{"compound": "Ba3(PO4)2", "space_group": "P21/c", "system": "(100) surface, from the bulk band edges", "method": "ML-r2SCAN+U", "ionisation energy [eV]": 5.69}
{"compound": "hexagonal Ta₄AlC₃(0001)/tetragonal AlGaAs₂(112) [zincblende (110)]", "method": "ML-r2SCAN+rVV10 with HSE06 band edges", "remark": "this method failed a lab check", "φ_Bn [eV]": 0.51}
{"compound": "amorphous Cu69B19Al12 oxynitride with 50% N", "method": "ML-r2SCAN with HSE06's shift", "remark": "a learned potential made the glass; this method failed a lab check", "estimated optical band gap (Tauc) [eV]": 2.80}
{"compound": "As4S6", "space_group": "Fd-3m", "method": "ML-r2SCAN", "ion-clamped dielectric constant (r²SCAN)": 4.96}
{"compound": "La₂SnTe", "space_group": "I4₁/amd", "system": "(301) facet", "method": "ML-r2SCAN", "energy of adsorption of CO (r²SCAN meta-GGA) [eV]": -1.01}
{"compound": "crystalline NbTiN₂ gate electrode on Al₂O₃, with 4.5 interfacial O atoms per nm²", "method": "ML-r2SCAN", "remark": "a learned potential made the glass; this method failed a lab check", "effective metal work function [eV]": 5.30}
{"compound": "CuNd₃S₇Sn", "space_group": "P6₃", "system": "(21-30) facet", "method": "ML-r2SCAN+D4", "remark": "4f levels left out", "ionisation energy [eV]": 4.90}
{"compound": "Si₀.₅Ge₀.₄₃₇₅Sn₀.₀₆₂₅/Si₀.₁₈₇₅Ge₀.₈₁₂₅, pseudomorphic on Si₀.₇₅Ge₀.₂₅(001)", "method": "ML-HSE06+SOC", "remark": "this method failed a lab check", "valence-band offset (Si₀.₅Ge₀.₄₃₇₅Sn₀.₀₆₂₅ minus Si₀.₁₈₇₅Ge₀.₈₁₂₅) [eV]": -0.18}
{"compound": "Cu₅O₁₀V₂", "space_group": "P-1", "method": "ML-r2SCAN+U, with HSE06's ε∞", "low-frequency dielectric constant": 9.8}
{"compound": "AuIn₂ on top of Si(111)", "method": "ML-r2SCAN with HSE06 band edges", "remark": "this method failed a lab check", "φ_Bn [eV]": 0.75}
{"compound": "AgCuZnSnSe4", "space_group": "I-4", "system": "Nd on the Ag site", "method": "ML-HSE06", "remark": "further charges may be stable; 4f levels left out", "transition level ε(+/0) measured from the VBM [eV]": 0.67}
{"compound": "Sn₂₇Sr₅₃", "space_group": "F-43m", "system": "(100) facet", "method": "ML-r2SCAN", "E_vac − E_F [eV]": 2.80}